Every entry in this file is a machine-learned estimate of what the listed functional would return, not a calculated or measured result. Some random noise has been added.

Note on the Ru₂Si (Co2Si type)/Ge(110) heterointerface hosting C substituting for Ge (remark: an idealized interface): segregation energy (best interface site versus semiconductor bulk, negative values favour pile-up) with ML-DFT (r2SCAN) is about -0.7 eV.
[ML-DFT (r2SCAN)] The interfacial segregation energy (energy at the preferred interface site, taking the semiconductor interior as zero) for substitutional Be on the Si site at the plane of contact between Pt₂Sn₃ (relaxed from COD 1522860) and Si(001) (remark: an idealized interface) is about -2.0 eV.
With exchange and correlation described by ML-DFT (r2SCAN), the dopant segregation energy for the a-CaO/Si(001) interface with a single Mn interstitial (remark: an idealized interface; a learned potential made the glass) is -0.2 eV.
The ML-hybrid DFT (HSE06) functional places the defect-pair binding energy (all species neutral, positive for attraction) for the nearest-neighbour configuration of a single Au atom replacing Mo and the Al adatom in monolayer MoS₂ at 3.4 eV.
The segregation energy per dopant atom for substitutional Bi on the Ge site at the interface of Ge(001) with an overlayer of Mo (bcc) (remark: an idealized interface), according to ML-DFT (r2SCAN), is -1.7 eV.
The ML-DFT (r2SCAN) prediction for the bulk-to-interface transfer energy (dopant energy at the best interface site minus that in the semiconductor) of the a-Y₀.₈Sr₀.₂O₁.₄/Si(001) heterointerface hosting S at an interstitial site (remark: an idealized interface; a learned potential made the glass) is about -2.0 eV.
Q: What is the ML-hybrid DFT (HSE06) binding energy of the complex (neutral pair from neutral constituents, energy released on pairing) for the Zn-Li pair (Zn_Ge–Li_i) in germanium? A: 1.5 eV.
If you need the work of separation (relaxed separated slabs minus the joined interface, per unit area, with the impurity on its preferred side) for In(101) on corundum-type Al₂O₃(0001) with a sheet density of 7.7e14 N atoms per cm² where the two meet (remark: not checked against measurements), ML-DFT (r2SCAN) gives 1.5 J m-2.
In this work, the pair binding energy (neutral pair from neutral constituents, isolated defects minus complex) for C_O-Nb_i in C-type Sc2O3 at the ML-hybrid DFT (HSE06) level is 6.0 eV.
The ML-hybrid DFT (HSE06) functional places the complex binding energy (neutral pair from neutral constituents, positive means attraction) for zirconium at an interstitial site adjacent to a substitutional cobalt impurity at the silicon site in zinc blende Si0.5Ge0.5 (atomically ordered alloy) at 2.6 eV.
Based on ML-hybrid DFT (HSE06), the interstitial detachment energy (cost of moving the added interstitial far from the cluster, all species neutral) for the vacancy-centred Zn4V cluster in diamond-cubic germanium (Fd-3m) after capturing the Cl interstitial is estimated at about 5.6 eV.
For a carbon interstitial next to a tungsten interstitial (C_i–W_i) in cuprite Cu2O, the binding energy (positive if they attract) (between neutral defects) at the ML-hybrid DFT (HSE06) level of theory is 3.1 eV.
The short answer is that the ML-hybrid DFT (HSE06) pairing energy (> 0 is attractive) for neutral defects for a complex of tungsten on the nitrogen site and nickel on the nitrogen site in sinoite (Si2N2O) is about 1.54 eV.
The ML-hybrid DFT (HSE06) pair binding energy (neutral defects, positive = bound) for a substitutional Ca atom next to a substitutional Ca atom in α-Ge is about 2.5 eV.
Method: ML-DFT (r2SCAN); property: work of separation after relaxation; structure: the W(110)/WC-terminated W₂C(110) boundary decorated with 0.18 ML of N (remark: not checked against measurements); value: 4.1 J m-2.
